compound  functional  remark  ideal work of separation [J m⁻²]
film of SrCaSn(100) [Pnma] on Y2O3(110) [Ia-3]  ML-r²SCAN+rVV10  this method failed a lab check  1.23
film of YNiSb(110) [F-43m] on AlP(110) [F-43m]  ML-r²SCAN+rVV10  this method failed a lab check  1.47
Pm-3m PbTiO3(110) on F-43m ZnS(110)  ML-r²SCAN+rVV10  this method failed a lab check  1.15
P4/nmm ZrS(001) on F-43m InP(110)  ML-r²SCAN+rVV10  this method failed a lab check  0.58